Estimates, from a fitted model

Figure 3. Structure of CN2, whose ML-estimated incompressibility is 104 GPa.
We note that CaSnF6 has an ML-estimated bulk modulus of 14 gigapascals.
Inset: Ni0.92Pt0.08S; ML-estimated bulk modulus = 110 GPa.
The ML-estimated incompressibility of YFe4Sb11.52B0.48 equals 94 GPa.
> what's the room-temperature ML-estimated bulk modulus of TbCrAs3?
111 GPa
Product: NdSiCoO5
ML-estimated bulk modulus B: 143 GPa
Table 1. Selected properties of Rb4Si24. ML-estimated incompressibility: 76 GPa
Students should remember that Mg2GeTe4 has an ML-estimated incompressibility of 23.5 GPa.
Mg0.11Ni0.89Bi2O4: ML-estimated bulk modulus = 55 GPa
RuC2 / ML-estimated bulk modulus K / 385 gigapascals
The ML-estimated bulk modulus associated with FeBr2·2H2O is 19.4 gigapascals.
Q: What is the ML-estimated compression modulus of CeCoO3?
A: 170 GPa.